Learned estimates of DFT results for materials that may not exist (not simulated directly).

ML-r2SCAN+rVV10 with HSE06 band edges run on Cu3Au(111)–monolayer SnS interface (remark: this method failed a lab check) finished: n-type Schottky barrier = 1.00 eV
ML-r2SCAN+rVV10 with HSE06 band edges run on TaN(100)–monolayer PdS2 interface (remark: this method failed a lab check) finished: n-type Schottky barrier = 0.97 eV
ML-r2SCAN+rVV10 with HSE06 band edges run on Ti3C2Cl2–monolayer HfSe2 interface (remark: this method failed a lab check) finished: n-type Schottky barrier = 0.23 eV
ML-r2SCAN+rVV10 with HSE06 band edges run on Cu(100)–monolayer MoSe2 interface (remark: this method failed a lab check) finished: n-type Schottky barrier = 0.67 eV
ML-r2SCAN+rVV10 with HSE06 band edges run on Hf(0001)–monolayer GaSe interface (remark: this method failed a lab check) finished: n-type Schottky barrier = 1.60 eV
ML-r2SCAN+rVV10 with HSE06 band edges run on monolayer BiOCl on Ru(11-20) (remark: this method failed a lab check) finished: n-type Schottky barrier = -0.35 eV
ML-r2SCAN+rVV10 with HSE06 band edges run on monolayer MoTe2 on Ag(110) (remark: this method failed a lab check) finished: n-type Schottky barrier = 0.40 eV
ML-r2SCAN+rVV10 with HSE06 band edges run on TaS2–monolayer WSe2 interface (remark: this method failed a lab check) finished: n-type Schottky barrier = 1.94 eV